Surrogate-model predictions for real and hypothetical materials.

- a-MgO-HfO2-TeO2-PbO (molar ratio 60:28:8:4): ML-r2SCAN with HSE06's shift (remark: a learned potential made the glass; this method failed a lab check) estimated optical gap E_opt from Tauc extrapolation 4.40 eV
- a-HfO2-Al2O3-TiO2-SrO (molar ratio 58.9:11.1:18.9:11.1): ML-r2SCAN with HSE06's shift (remark: a learned potential made the glass; this method failed a lab check) estimated optical gap E_opt from Tauc extrapolation 4.42 eV
- a-SrO-HfO2 (molar ratio 75:25): ML-r2SCAN with HSE06's shift (remark: a learned potential made the glass; this method failed a lab check) estimated optical gap E_opt from Tauc extrapolation 4.51 eV
- a-Se37As24Ge21Ga18: ML-r2SCAN with HSE06's shift (remark: a learned potential made the glass; this method failed a lab check) estimated optical gap E_opt from Tauc extrapolation 0.98 eV
- a-HfO2-SiO2-MgO-Lu2O3 (molar ratio 46.9:35.4:13.5:4.2): ML-r2SCAN with HSE06's shift (remark: a learned potential made the glass; this method failed a lab check) estimated optical gap E_opt from Tauc extrapolation 5.89 eV
- a-Se54Sb27As13Ge6: ML-r2SCAN with HSE06's shift (remark: a learned potential made the glass; this method failed a lab check) estimated optical gap E_opt from Tauc extrapolation 1.30 eV
- amorphous Ge10Sc54As36: ML-r2SCAN with HSE06's shift (remark: a learned potential made the glass; this method failed a lab check) estimated optical gap E_opt from Tauc extrapolation 2.39 eV
- a-P2O5-TiO2-B2O3-SiO2 (molar ratio 35.3:33.1:15:16.5): ML-r2SCAN with HSE06's shift (remark: a learned potential made the glass; this method failed a lab check) estimated optical gap E_opt from Tauc extrapolation 4.33 eV
- a-SnO2-ZnO-Y2O3 (molar ratio 85.3:9.5:5.3): ML-r2SCAN with HSE06's shift (remark: a learned potential made the glass; this method failed a lab check) estimated optical gap E_opt from Tauc extrapolation 2.43 eV
- a-Se65Sb35: ML-r2SCAN with HSE06's shift (remark: a learned potential made the glass; this method failed a lab check) estimated optical gap E_opt from Tauc extrapolation 1.30 eV
- a-Se66P26Sn8: ML-r2SCAN with HSE06's shift (remark: a learned potential made the glass; this method failed a lab check) estimated optical gap E_opt from Tauc extrapolation 1.48 eV
- amorphous HfO2-doped SiO2 (8 mol% HfO2): ML-r2SCAN with HSE06's shift (remark: a learned potential made the glass; this method failed a lab check) estimated optical gap E_opt from Tauc extrapolation 6.83 eV
- a-TiO2-Al2O3-HfO2-SrO (molar ratio 46:14.9:28.7:10.3): ML-r2SCAN with HSE06's shift (remark: a learned potential made the glass; this method failed a lab check) estimated optical gap E_opt from Tauc extrapolation 4.34 eV
- a-SiO2-Y2O3-GeO2 (molar ratio 85.1:10.5:4.4): ML-r2SCAN with HSE06's shift (remark: a learned potential made the glass; this method failed a lab check) estimated optical gap E_opt from Tauc extrapolation 6.48 eV
- amorphous As12Si27Te61: ML-r2SCAN with HSE06's shift (remark: a learned potential made the glass; this method failed a lab check) estimated optical gap E_opt from Tauc extrapolation 1.02 eV
- a-P2O5-Bi2O3 (molar ratio 74:26): ML-r2SCAN with HSE06's shift (remark: a learned potential made the glass; this method failed a lab check) estimated optical gap E_opt from Tauc extrapolation 5.15 eV
- amorphous ZrO2/SiO2-doped HfO2 (14 mol% ZrO2 and 7 mol% SiO2): ML-r2SCAN with HSE06's shift (remark: a learned potential made the glass; this method failed a lab check) estimated optical gap E_opt from Tauc extrapolation 5.41 eV
- amorphous Mo69Zr20Al11 oxide: ML-r2SCAN with HSE06's shift (remark: a learned potential made the glass; this method failed a lab check) estimated optical gap E_opt from Tauc extrapolation 4.04 eV
- a-S72Ge18Te10: ML-r2SCAN with HSE06's shift (remark: a learned potential made the glass; this method failed a lab check) estimated optical gap E_opt from Tauc extrapolation 1.83 eV
- a-Ta2O5-ZrO2-Y2O3 (molar ratio 39.2:46.2:14.6): ML-r2SCAN with HSE06's shift (remark: a learned potential made the glass; this method failed a lab check) estimated optical gap E_opt from Tauc extrapolation 4.85 eV
- a-Sn45S27Ga17Te11: ML-r2SCAN with HSE06's shift (remark: a learned potential made the glass; this method failed a lab check) estimated optical gap E_opt from Tauc extrapolation 0.40 eV
- amorphous Si88Fe12 oxynitride with 93% N: ML-r2SCAN with HSE06's shift (remark: a learned potential made the glass; this method failed a lab check) estimated optical gap E_opt from Tauc extrapolation 3.82 eV
- amorphous Ge30Ga15Se34Te21: ML-r2SCAN with HSE06's shift (remark: a learned potential made the glass; this method failed a lab check) estimated optical gap E_opt from Tauc extrapolation 0.85 eV
- amorphous Ta49W35Sc16 oxide: ML-r2SCAN with HSE06's shift (remark: a learned potential made the glass; this method failed a lab check) estimated optical gap E_opt from Tauc extrapolation 4.27 eV
- a-Ta2O5-TeO2-CaO (molar ratio 75.4:17.5:7): ML-r2SCAN with HSE06's shift (remark: a learned potential made the glass; this method failed a lab check) estimated optical gap E_opt from Tauc extrapolation 4.49 eV
- a-ZnO-GeO2-WO3-In2O3 (molar ratio 45.8:31.2:18.8:4.2): ML-r2SCAN with HSE06's shift (remark: a learned potential made the glass; this method failed a lab check) estimated optical gap E_opt from Tauc extrapolation 3.97 eV
- a-B0.74Si0.19Al0.07O1.01N0.39: ML-r2SCAN with HSE06's shift (remark: a learned potential made the glass; this method failed a lab check) estimated optical gap E_opt from Tauc extrapolation 5.47 eV
- amorphous Zr35Si65: ML-r2SCAN with HSE06's shift (remark: a learned potential made the glass; this method failed a lab check) estimated optical gap E_opt from Tauc extrapolation 2.53 eV
- a-TiO2-Bi2O3 (molar ratio 74.2:25.8): ML-r2SCAN with HSE06's shift (remark: a learned potential made the glass; this method failed a lab check) estimated optical gap E_opt from Tauc extrapolation 3.64 eV
- amorphous SrO-doped PbO (7 mol% SrO): ML-r2SCAN with HSE06's shift (remark: a learned potential made the glass; this method failed a lab check) estimated optical gap E_opt from Tauc extrapolation 2.59 eV
- a-Hf0.51Ta0.49O1.78N0.31: ML-r2SCAN with HSE06's shift (remark: a learned potential made the glass; this method failed a lab check) estimated optical gap E_opt from Tauc extrapolation 3.90 eV
- a-HfO2-WO3-SiO2 (molar ratio 78:15:7): ML-r2SCAN with HSE06's shift (remark: a learned potential made the glass; this method failed a lab check) estimated optical gap E_opt from Tauc extrapolation 4.26 eV